Machine-learning estimates, not calculations

formula; system; theory; remark; result
Si; carbon–nickel complex (Cᵢ–Niᵢ); ML-HSE06 hybrid DFT; -; binding energy (positive if they attract) (Fermi level at the valence band's top) 0.73 eV
AlN; carbon–germanium complex (C_Al–Ge_Al); surrogate HSE06 hybrid DFT; shallow levels aren't counted; transition level above valence band (-2/-4) 5.3 eV